Predictions of a model fitted to DFT for possibly hypothetical materials:

Calculations on Ca14FeO16Sr (Pmmm, No. 47) (at a temperature of 300 K) with ML-r2SCAN+U yield a lattice thermal conductivity (c) of 6.7 W/(m K).

With ML-r²SCAN, we obtain for CsLaO7Ta2 (Pmc21, No. 26) (at a temperature of 300 K) a lattice thermal conductivity (c) of 1.15 W/(m K).

Calculations on Mg3MnGa8S16 (P21/m) (at 300 K) with ML-r²SCAN yield a lattice thermal conductivity (c) of 4.1 W/(m K).

Calculations on AlMgO4V (P4122, No. 91) (at a temperature of 300 K) with ML-r2SCAN+U yield a lattice thermal conductivity (c) of 34.4 W/(m K).

With ML-r2SCAN+U, we obtain for Mn4O11Ta2V (I4cm, No. 108) (at a temperature of 300 K) a lattice thermal conductivity (c) of 2.76 W/(m K).

With ML-r2SCAN+U, we obtain for Cu2FeNbO6 (Pccn, No. 56) (at a temperature of 300 K) a lattice thermal conductivity (c) of 4.9 W/(m K).

Calculations on Al2GeO4 (Ama2, No. 40) (at a temperature of 300 K) with ML-r²SCAN yield a lattice thermal conductivity (c) of 13.6 W/(m K).

With ML-r2SCAN+U, we obtain for F6NiPb (R-3, No. 148) (at a temperature of 300 K) a lattice thermal conductivity (c) of 7.6 W/(m K).

With ML-r²SCAN, we obtain for orthorhombic ytterbium(III) fluoride (at a temperature of 300 K) a lattice thermal conductivity (c) of 3.8 W/(m K).

With ML-r²SCAN, we obtain for GeLa2Se5 (P21/c, No. 14) (at a temperature of 300 K) a lattice thermal conductivity (c) of 1.12 W/(m K).

Calculations on Pt4Sb4Zr3 (I-42m, No. 121) (at a temperature of 300 K) with ML-r²SCAN yield a lattice thermal conductivity (c) of 8.1 W/(m K).

With ML-r2SCAN+U, we obtain for MgO6Si2Zn (C2/c, No. 15) (at a temperature of 300 K) a lattice thermal conductivity (c) of 9.7 W/(m K).